Crystal	Symmetry	Case	Method	Remark	Result
amorphous Mg0.7Tb0.3O1.15/Si	-	-	ML-r2SCAN with hybrid band edges	a learned potential made the glass; this method failed a lab check; 4f levels left out	conduction band discontinuity ΔEc (positive if higher in Mg0.7Tb0.3O1.15) 1.50 eV
Fm-3m NaF(100) on Immm Rb2PtS2(001)	-	-	ML-r2SCAN+rVV10 with HSE06 band edges	-	valence band discontinuity ΔEv (positive if higher in NaF) -5.28 eV
orthorhombic lanthanum scandium telluride (La3ScTe6)	Cmc2_1, no. 36	-	ML-r2SCAN+rVV10, without spin-orbit coupling, over all directions	-	effective mass of electrons 1.18 m_0
monoclinic calcium nickel germanide (CaNi2Ge3)	C2/c, no. 15	-	ML-r2SCAN, quasi-harmonic to first order	-	r2SCAN-calculated average linear thermal expansivity at T = 300 K 14.0 ppm/°C
Ga2Si3HgGe3Se2	P1	-	ML-HSE	-	predicted electronic band gap 1.22 eV
Ca-terminated orthorhombic perovskite-type CaTiO3(010) covered by Nb(110)	-	-	ML-r2SCAN+rVV10	this method failed a lab check	work of separation (WoS) 1.50 J/m2
orthorhombic Ca2NbO4Br	Pbcm, no. 57	-	ML-HSE	-	high-frequency relative permittivity 3.38
amorphous SiO2/HfO2 with an oxide layer of 75% Gd and 25% Dy	-	-	ML-r²SCAN	a learned potential made the glass; this method failed a lab check; the HfO2 is largely crystalline	shift in threshold voltage -0.433 V
Na2CdSnTe3S	Cm	neutral S vacancy, S-rich	ML-r2SCAN+rVV10	-	E_form 1.93 eV
orthorhombic LaNbNi2Sn4Os2	Pmn2_1, no. 31	vacancy on the Ni sublattice	ML-r2SCAN with HSE06 band edges	further charges may be stable	E(-1/0) - E_VBM 0.38 eV
P63/mmc PtSn(10-10) on I-42d MgGeAs2(100)	-	-	ML-r2SCAN+rVV10	this method failed a lab check	work of interfacial separation 1.32 J/m2
orthorhombic Ba3AgSn3 intermetallic	Imm2, no. 44	(112) face	ML-r²SCAN	-	work function 3.09 eV